ML-r²SCAN+rVV10 predicts that La$_{3}$Y$_{7}$SbPt$_{3}$Se$_{11}$ (R-3m) has an interband ε2 (2 eV) of 3.32.

ML-DFT-r2SCAN predicts that La2RhAu3O4 (P-4m2) has an interband ε2 (2 eV) of 6.40.

ML-DFT-r2SCAN predicts that Zr$_{4}$NiGe (I422) has an interband ε2 (2 eV) of 17.3.

ML-DFT-r2SCAN predicts that Gd$_{2}$Co$_{3}$Si$_{4}$ (R-3m) has an interband ε2 (2 eV) of 15.0.

ML-DFT-r2SCAN predicts that HfZr$_{2}$CoPt$_{2}$Zn$_{3}$ (Amm2) has an interband ε2 (2 eV) of 23.0.

ML-DFT-r2SCAN predicts that Ba$_{2}$PdPt$_{4}$Ge$_{3}$ (P-4m2) has an interband ε2 (2 eV) of 14.2.

ML-DFT-r2SCAN predicts that Ag$_{5}$Bi (P6/mmm) has an interband ε2 (2 eV) of 15.5.

ML-DFT-r2SCAN gives Pt$_{13}$Zn$_{3}$ (Amm2) an interband ε2 (2 eV) of 21.7.

ML-r²SCAN+rVV10 gives RbNpV3Se8 (I4/mmm) an interband ε2 (2 eV) of 5.51.

ML-DFT-r2SCAN gives Ba$_{2}$Ir$_{3}$PtTe$_{4}$ (P-4m2) an interband ε2 (2 eV) of 11.5.

ML-DFT-r2SCAN gives Hf$_{2}$ScNi$_{9}$ (P4/mmm) an interband ε2 (2 eV) of 43.5.

ML-DFT-r2SCAN gives Li$_{10}$Ni$_{2}$Pd$_{8}$Pt$_{2}$Rh$_{9}$ (P2/c) an interband ε2 (2 eV) of 18.1.

ML-DFT-r2SCAN gives Ru7Pd (Fm-3m) an interband ε2 (2 eV) of 37.1.

ML-DFT-r2SCAN predicts that C$_{5}$InGa$_{4}$ (P4/mmm) has an interband ε2 (2 eV) of 6.17.

ML-r²SCAN+rVV10 predicts that PdTe$_{4}$ (Pmna) has an interband ε2 (2 eV) of 23.3.

ML-DFT-r2SCAN predicts that Gd$_{3}$Ni$_{6}$Al$_{2}$ (Im-3m) has an interband ε2 (2 eV) of 24.2.